To the reader: each result here is what a machine-learned model estimates the named functional would give, not a calculation or measurement. Some random noise has been added.

With the ML-predicted HSE06 functional, the binding energy (energy released when two neutral defects form a neutral pair) for the 1NN complex of an extra F atom between lattice sites with interstitial Cl in Ge (Fd-3m) works out to 1.3 eV.
The ML-predicted HSE06 number for the binding energy (cost of moving the two defects far apart, all species neutral) of Re at a site normally held by Si in the first coordination shell of P at a site normally held by Si in SiGe, ordered as zinc blende (the real alloy is random) is 1.7 eV.
Applied to S at an interstitial site in the first coordination shell of Sn on the Ge sublattice in SiGe (F-43m) (remark: all defects neutral), ML-predicted HSE06 gives the defect-defect binding energy as about 0.2 eV.
With the ML-predicted HSE06 functional, the binding energy (cost of moving the two defects far apart, all species neutral) for substitutional Ba immediately neighbouring the Pd-on-Ge substitution in Ge (Fd-3m) works out to 2.1 eV.
The ML-predicted HSE06 number for the binding energy (cost of moving the two defects far apart, all species neutral) of a complex of an extra S atom between lattice sites and the F_Ge substitutional defect at nearest-neighbour separation in Ge (Fd-3m) is about 2.6 eV.
Applied to the nearest-neighbour configuration of one W atom in an interstitial position and substitutional Ni in Si (Fd-3m), ML-predicted HSE06 gives the binding energy (neutral pair relative to its separate neutral parts, positive if bound) as 2.1 eV.
